Predictions of a model fitted to DFT for materials that may not exist (not calculations).

When Zr2Mn4CoSb2O14 in #100 is calculated with ML-r²SCAN+U, the bulk modulus B is 166 GPa.

We ran ML-r²SCAN with HSE06 band edges on a P-on-Al antisite in ScAlP2 in #115 (at the chemical potential limit most favorable to the defect) (remark: further charges may be stable) and found that its defect formation energy with E_F halfway between the VBM and CBM is 1.4 eV.

We ran ML-r²SCAN+rVV10 with HSE06 band edges on Cd(0001) on a BaO(001) substrate and found that its n-type SBH is 1.4 eV.

When BaZrO3(110) with a KCl(100) overlayer is calculated with ML-r²SCAN+rVV10 with HSE06 band edges, the valence band offset ΔE_v (positive if lower in the substrate) is -1.1 eV.